At the ML-DFT (r2SCAN) level, CdNb$_{6}$Te$_{8}$ in P-3, #147 shows an estimated band gap of 0.00 eV.
At the ML model of a learned potential level, amorphous Si$_{26.2}$Mg$_{5.7}$Sc$_{3.9}$O$_{64.1}$ shows a density of 2.43 g/cm³.
According to ML-DFT (r2SCAN), the (213) surface of Cu2RhAg in P4/mmm has an adsorption energy of O by r2SCAN of 0.57 eV.
According to ML-r2SCAN+rVV10, Fe$_{6}$BAu$_{3}$S$_{12}$ in P2/m, #10 (temperature: 300) has a mean lattice thermal conductivity with one isotope of each element at 300 K by the Boltzmann equation in r2SCAN of 1.28 W/(m K).
According to ML-DFT (r2SCAN), Ru$_{34}$AlO$_{2}$ in P-3m1, #164 has a formation energy of -0.11 eV/atom.
According to ML-HSE06 + SOC, the In$_{x}$Ga$_{1-x}$Sb (x = 0.125)/In$_{0.6875}$Al$_{0.3125}$As$_{0.125}$P$_{0.875}$ heterojunction, coherently strained to (001)-oriented InP (remark: this method failed a lab check) has an electron barrier from the first layer into the second of -0.10 eV.
According to ML-r2SCAN+rVV10, amorphous Te$_{20.1}$Y$_{15.8}$O$_{64}$ (remark: a learned potential made the glass) has a formation energy of -2.25 eV/atom.
According to an ML model of a dielectric-dependent hybrid + SOC, the La$_{x}$Y$_{1-x}$InO$_{3}$ (x = 0.5)/BaZr$_{x}$Sn$_{1-x}$O$_{3}$ (x = 0.75) heterojunction, coherently strained to (001)-oriented SrZr$_{0.75}$Sn$_{0.25}$O$_{3}$ (remark: this method failed a lab check) has a hole barrier from the first layer into the second of 0.52 eV.
At the ML-r2SCANh level, a neutral oxygen-site vacancy (V$_{\mathrm{O}}$) in Ga$_{2}$Ti$_{2}$O$_{7}$ in C2/m, #12 (under oxygen-rich conditions) shows a formation energy of 4.79 eV.
According to ML-r2SCAN+rVV10, Y5Se2S5 in C2/m has an estimated band gap of 0.00 eV.
At the ML-DFT (r2SCAN) level, K$_{3}$NaHf$_{2}$O$_{6}$ in C2/m, #12 shows a hole mass of 3.7 m_e.
At the ML-DFT (r2SCAN) level, TaNb3Sn2S8O4 in C2/m shows a formation energy of -1.53 eV/atom.
At the ML-DFT (r2SCAN) level, calcium orthosilicate in Pnma, #62 shows an electronic permittivity by r2SCAN of 2.82.
According to ML-r2SCAN+rVV10, a (10-1) slab of distrontium magnesium disilicate in C2/c, #15 has an ionization potential of 6.54 eV.
According to ML-DFT (r2SCAN), the dilute limit of Ba doping in elemental bismuth in I4$_{1}$/amd, #141 has a heat of solution from its element of -1.83 eV.
At the ML-DFT (r2SCAN) level, a (20-25) slab of Ca$_{2}$Pd$_{3}$Ir in R-3m, #166 shows a surface energy of 1.37 J/m2.
According to an ML model of a dielectric-dependent hybrid + SOC, the SrSnO$_{3}$/SrZrO$_{3}$ heterojunction, coherently strained to (001)-oriented SrTiO$_{3}$ (remark: this method failed a lab check) has an electron barrier from the first layer into the second of 1.54 eV.
At the ML-r2SCAN with hybrid band edges level, amorphous Sc0.8Zr0.2O1.6 on GaSb (remark: a learned potential made the glass; this method failed a lab check) shows an electron barrier of 2.13 eV.
According to ML-r2SCAN+rVV10, the Cr (110)/Bi$_{2}$O$_{3}$ (−101) (bismite structure) interface (remark: this method failed a lab check) has a work of separation of 2.20 J/m².
At the ML-r2SCAN+rVV10 level, C$_{13}$H$_{10}$ClFO$_{3}$S$_{2}$ in P-1, #2 shows an electron effective mass of 6.5 m_e.
At the ML-r2SCAN+rVV10 level, BaCa$_{6}$Mg$_{2}$Sb$_{5}$As in R-3, #148 shows a hole mass of 0.54 m_e.
At the ML-r2SCAN+rVV10 level, the Cu (001)/TiO$_{2}$ (001) (anatase structure) interface (remark: this method failed a lab check) shows a work of separation of 1.20 J/m².
At the ML-DFT (r2SCAN) level, Ti$_{8}$ZrN$_{6}$ in R-3, #148 shows a resistivity at 300 K of 44.2 μΩ cm.
At the ML-r2SCAN+rVV10 level, the WSi$_{2}$ (110)–ML Bi$_{2}$Te$_{3}$ interface shows a unrelaxed work of separation of 1.29 J/m².